Calculated results with some random noise added

With approximate r2SCAN, we obtain for Ni migration by the interstitial mechanism in GaAs [F-43m] (zinc-blende, charge 0) an activation energy for migration (in all three dimensions) of 0.48 eV. With approximate HSE06, we obtain for Cd at a Ga site next to substitutional Mg on the Ga sublattice in zinc-blende GaP a fixed-charge binding energy for Cd_Ga(-1) + Mg_Ga(-1) + 2 h⁺ → Cd_Ga–Mg_Ga(0) of 0.15 eV.